These calculated values have been blurred a little, so none is exact

When the complex formed by Hf-site Ta and Hf-site La (Ta(Hf)–La(Hf)) in ordered Hf₀.₅Zr₀.₅O₂ (Pc, no. 7) (an ordered alloy) is calculated with approximate HSE06 hybrid DFT, the binding energy (positive if they attract) (La_Hf(-1) + Ta_Hf(-1) → La_Hf–Ta_Hf(-2)) is -0.15 eV.

We ran approximate HSE06 hybrid DFT on the complex formed by O-site C and Hf-site Ba (C(O)–Ba(Hf)) in monoclinic HfO₂ (P2₁/c, no. 14) (remark: the host may rearrange around Ba_Hf(0)) and found that its binding energy (positive if they attract) (between neutral defects) is 5.35 eV.